Estimated by a model fitted to DFT

Calculations on Mg on Si's site next to Mo on C's site in 4H-SiC (P63mc) with estimated hybrid DFT (HSE06) (remark: shallow levels aren't counted) yield a double donor level (2+/+) above E$_v$ of 0.28 eV.